Machine-learning estimates, not calculations

{"compound": "Os (0001)/NiSi2 (110) (fluorite type) stack", "method": "ML-r2SCAN+rVV10", "remark": "this method has passed no lab check, and failed one on pairs that react", "interfacial work of separation [J/m2]": 4.23}
{"compound": "film of B2 NdZn (110) on cubic KCl (110)", "method": "ML-r2SCAN+rVV10", "remark": "this method failed a lab check: work of separation", "interfacial work of separation [J/m2]": 0.52}
{"compound": "V (110)/ReB2 (10−10) (rhenium diboride type) stack", "method": "ML-r2SCAN+rVV10", "remark": "this method has passed no lab check, and failed one on pairs that react", "interfacial work of separation [J/m2]": 6.39}
{"compound": "film of hexagonal Ru (10-10) on C49 ZrSi2 (001)", "method": "ML-r2SCAN+rVV10", "interfacial work of separation [J/m2]": 4.49}
{"compound": "film of monoclinic Ni3Sn4 (20-1) on hexagonal Ti2GaC (0001)", "method": "ML-r2SCAN+rVV10", "interfacial work of separation [J/m2]": 3.71}
{"compound": "film of orthorhombic PtGe2 (010) on rhombohedral TlSbTe2 (0001)", "method": "ML-r2SCAN+rVV10", "remark": "this method failed a lab check: work of separation", "interfacial work of separation [J/m2]": 0.52}
{"compound": "film of tetragonal BiOF (001) on orthorhombic GeS (100)", "method": "ML-r2SCAN+rVV10", "interfacial work of separation [J/m2]": 0.31}
{"compound": "film of rhombohedral Y2C (0001) on triclinic HfZrO4 (110) [baddeleyite (110)]", "method": "ML-r2SCAN+rVV10", "remark": "this method failed a lab check: work of separation", "interfacial work of separation [J/m2]": 1.81}